Estimated by a model fitted to DFT

{"formula": "monoclinic HfO2", "sg": "P21/c", "case": "hafnium self-interstitial complexed with the sodium interstitial (Hf(i)–Na(i))", "xc": "ML-estimated DFT-HSE06", "remark": "shallow levels aren't counted", "(-/2-) CTL below the CBM [eV]": 0.06}